ML estimates for real and hypothetical materials (not first-principles results)

At the ML-DFT-HSE06 level, the silver aluminum tin sulfide Ag2Al2SnS6 (P-1) shows an estimated band gap of 2.22 eV.
According to ML-DFT-HSE06, Sr2MgCu2Au2F16 (C2/m) has an estimated band gap of 4.06 eV.
At the ML-DD-r2SCANH with spin-orbit coupling level, K4Rb3Tl2Ga3F18 (R-3m) shows an estimated band gap of 8.46 eV.
At the ML-DFT-HSE06 level, NaCuHgSiTe4 (P21) shows an estimated band gap of 1.40 eV.